# Estimates from a network trained on simulations for possibly hypothetical materials

Sr2InSbTe5 [Cmc21, orthorhombic] by ML-r2SCAN+rVV10 => phonon free energy Fph(600 K) -248 meV/atom
szaibelyite (MgBO2(OH)) by ML-r2SCAN => phonon free energy Fph(600 K) 74 meV/atom
intermetallic Ag3Ga2 [P4/mbm, tetragonal] by ML-r2SCAN => phonon free energy Fph(600 K) -227 meV/atom
thallium plutonium sulfide Tl2PuS3 [P21/m, monoclinic] by ML-r2SCAN+rVV10 => phonon free energy Fph(600 K) -225 meV/atom
Sr6HfS8 [Fm-3m] by ML-r2SCAN => phonon free energy Fph(600 K) -153 meV/atom
Pr4Si2O7Se3 [I41/amd, tetragonal] by ML-r2SCAN => phonon free energy Fph(600 K) -79 meV/atom
K8CaSc6GeS16 [P2/m] by ML-r2SCAN => phonon free energy Fph(600 K) -135 meV/atom
TiSn3O8 [P1] by ML-r2SCAN => phonon free energy Fph(600 K) -29 meV/atom
intermetallic Rh2CrSn [I4/mmm, tetragonal] by ML-r2SCAN => phonon free energy Fph(600 K) -153 meV/atom
cobalt copper oxide Co3Cu2O2 [R-3m, rhombohedral] by ML-r2SCAN => phonon free energy Fph(600 K) -97 meV/atom
Ag3AuO3 [P42/mnm] by ML-r2SCAN => phonon free energy Fph(600 K) -143 meV/atom
pyrochlore calcium pyroantimonate by ML-r2SCAN => phonon free energy Fph(600 K) -35 meV/atom
La3Bi4 [I-43d] by ML-r2SCAN+rVV10 => phonon free energy Fph(600 K) -270 meV/atom
mercury calcium selenide Hg2CaSe3 [Cc, monoclinic] by ML-r2SCAN+rVV10 => phonon free energy Fph(600 K) -249 meV/atom
CaVPN4 [P-4] by ML-r2SCAN+U => phonon free energy Fph(600 K) -1 meV/atom
Ag2BeGeS4 [Pc] by ML-r2SCAN => phonon free energy Fph(600 K) -132 meV/atom
Mn8Al2BC8 [Pm-3m] by ML-r2SCAN => phonon free energy Fph(600 K) -13 meV/atom
Ca3La3Y2O2 [P63/mmc] by ML-r2SCAN+rVV10 => phonon free energy Fph(600 K) -180 meV/atom
Ba6ScCr(AlO3)6 [R-3, rhombohedral] by ML-r2SCAN+U => phonon free energy Fph(600 K) -49 meV/atom
SrFeSbO6 [P-31c, trigonal] by ML-r2SCAN+U => phonon free energy Fph(600 K) -40 meV/atom
Ga2Si3TeS6 [I41md, tetragonal] by ML-r2SCAN+rVV10 => phonon free energy Fph(600 K) -109 meV/atom
calcium scandium fluoride CaScF5 [Immm, orthorhombic] by ML-r2SCAN => phonon free energy Fph(600 K) -97 meV/atom
Fe5Se2S3O20F5 [C2/m] by ML-r2SCAN+U => phonon free energy Fph(600 K) -28 meV/atom
barium yttrium niobium oxide BaY2Nb2O9 [Cmc21, orthorhombic] by ML-r2SCAN => phonon free energy Fph(600 K) -61 meV/atom